La<sub>10</sub>Zn<sub>6</sub>O<sub>21</sub> (space group P2<sub>1</sub>, monoclinic) was studied in ML-r2SCAN+rVV10, where its effective mass of electrons equals 0.70 m₀.
Sr<sub>3</sub>ZrSbF<sub>7</sub> (space group Cmm2, orthorhombic) was studied in ML-DFT (r2SCAN), where its effective mass of electrons equals 1.34 m₀.
C<sub>10</sub>H<sub>14</sub>O<sub>2</sub> (space group P2<sub>1</sub>, monoclinic) was studied in ML-r2SCAN+rVV10, where its effective mass of electrons equals 4.6 m₀.
Within ML-HSE06 with spin-orbit coupling where it matters, over all directions, BaSi2-type BaGe<sub>2</sub> is found to have an effective mass of electrons of 0.43 m₀.
C<sub>15</sub>H<sub>12</sub>Cl<sub>2</sub>N<sub>2</sub> (space group P-1, triclinic) was studied in ML-r2SCAN+rVV10, where its effective mass of electrons equals 6.4 m₀.
PS2 (space group C2/m) was studied in ML-r2SCAN+rVV10, where its effective mass of electrons equals 0.41 m₀.
Within ML-r2SCAN+rVV10, ordered Al<sub>0.25</sub>In<sub>1.75</sub>ZnTe<sub>4</sub> (space group P-6, hexagonal) is found to have an effective mass of electrons of 0.231 m₀.
Na<sub>14</sub>Sn<sub>7</sub>Ir<sub>14</sub>Se<sub>42</sub>S (space group C2/m, monoclinic) was studied in ML-DFT (r2SCAN), where its effective mass of electrons equals 0.64 m₀.
K<sub>2</sub>Na<sub>4</sub>Be<sub>2</sub>O<sub>5</sub> (space group P4<sub>2</sub>/mnm, tetragonal) was studied in ML-DFT (r2SCAN), where its effective mass of electrons equals 0.47 m₀.
Within ML-DFT (r2SCAN), Na<sub>2</sub>PO<sub>2</sub>N (space group Cmc2<sub>1</sub>, orthorhombic) is found to have an effective mass of electrons of 0.49 m₀.
Y<sub>6</sub>Sn<sub>2</sub>Pb<sub>4</sub>O<sub>21</sub> (space group P-3m1, trigonal) was studied in ML-DFT (r2SCAN), where its effective mass of electrons equals 0.42 m₀.
KRbNdLuW<sub>4</sub>O<sub>16</sub> (space group P-1, triclinic) was studied in ML-DFT (r2SCAN), where its effective mass of electrons equals 8.1 m₀.
Within ML-r2SCAN+rVV10, K2NaSbF6 (space group P21/c) is found to have an effective mass of electrons of 1.96 m₀.
Within ML-r2SCAN+rVV10, PbCr<sub>2</sub>Sn<sub>3</sub>O<sub>8</sub>(PO<sub>4</sub>)<sub>4</sub> (space group P1, triclinic) is found to have an effective mass of electrons of 14.5 m₀.
Within ML-r2SCAN+U, Mg<sub>2</sub>CoTiO<sub>6</sub> (space group C2/c, monoclinic) is found to have an effective mass of electrons of 9.9 m₀.
Within ML-DFT (r2SCAN), RbAmO2 (space group R-3m) is found to have an effective mass of electrons of 4.4 m₀.
Within ML-DFT (r2SCAN), Na<sub>2</sub>MnNpSe<sub>4</sub> (space group P2/m, monoclinic) is found to have an effective mass of electrons of 7.2 m₀.
Within ML-DFT (r2SCAN), Y<sub>3</sub>Ga<sub>5</sub>O<sub>12</sub> (space group P1, triclinic) is found to have an effective mass of electrons of 0.38 m₀.
C<sub>12</sub>H<sub>8</sub>CdI<sub>2</sub>N<sub>2</sub> (space group C2/c, monoclinic) was studied in ML-r2SCAN+rVV10, where its effective mass of electrons equals 5.6 m₀.
Sr<sub>10</sub>Y<sub>2</sub>Te<sub>6</sub>Se<sub>7</sub> (space group P2<sub>1</sub>/c, monoclinic) was studied in ML-r2SCAN+rVV10, where its effective mass of electrons equals 0.51 m₀.
Within ML-DFT (r2SCAN), Sb<sub>2</sub>(SO<sub>4</sub>)<sub>3</sub> (space group P2<sub>1</sub>/c, monoclinic) is found to have an effective mass of electrons of 2.18 m₀.
Ag<sub>3</sub>SnAs<sub>11</sub>P<sub>18</sub> (space group P2<sub>1</sub>/m, monoclinic) was studied in ML-DFT (r2SCAN), where its effective mass of electrons equals 0.61 m₀.
Within ML-DFT (r2SCAN), TlTa<sub>7</sub>O<sub>19</sub> (space group P-6c2, hexagonal) is found to have an effective mass of electrons of 1.01 m₀.
KLiLaNbO<sub>5</sub> (space group P4/nmm, tetragonal) was studied in ML-DFT (r2SCAN), where its effective mass of electrons equals 1.00 m₀.
PbGe2O6 (space group P42/mnm) was studied in ML-DFT (r2SCAN), where its effective mass of electrons equals 0.200 m₀.
Within ML-r2SCAN+rVV10, Al(IO3)2·2H2O (space group Pbca) is found to have an effective mass of electrons of 2.58 m₀.
Within ML-DFT (r2SCAN), SrV<sub>3</sub>O<sub>7</sub> (space group Pmmn, orthorhombic) is found to have an effective mass of electrons of 10.2 m₀.
Within ML-DFT (r2SCAN), ZnZrSb<sub>2</sub>O<sub>6</sub> (space group P1, triclinic) is found to have an effective mass of electrons of 0.91 m₀.
Within ML-DFT (r2SCAN), Y<sub>2</sub>(SeO<sub>3</sub>)<sub>3</sub>·3H<sub>2</sub>O (space group R3c, rhombohedral) is found to have an effective mass of electrons of 5.0 m₀.
Cs2Ba(CO3)2 (space group R-3m) was studied in ML-DFT (r2SCAN), where its effective mass of electrons equals 0.73 m₀.
Li<sub>2</sub>ReCl<sub>6</sub> (space group R-3, rhombohedral) was studied in ML-r2SCAN+rVV10, where its effective mass of electrons equals 5.2 m₀.
Within ML-DFT (r2SCAN), AgCu4F7 (space group Imm2) is found to have an effective mass of electrons of 10.0 m₀.